Sr5Ga6Ge2Ru in C2/m by ML-r2SCAN => absorption of a small sphere in water (700 to 1350 nm) 5.84 μm²/μm³
Ta4Be3Ge2C in #139 by ML-r2SCAN => absorption of a small sphere in water (700 to 1350 nm) 4.83 μm²/μm³
Hf-V-Ti compound HfV5Ti2 in #71 by ML-r2SCAN => absorption of a small sphere in water (700 to 1350 nm) 4.60 μm²/μm³
La-Au-Ag-Sn compound LaAuAg2Sn in #44 by ML-r2SCAN => absorption of a small sphere in water (700 to 1350 nm) 5.50 μm²/μm³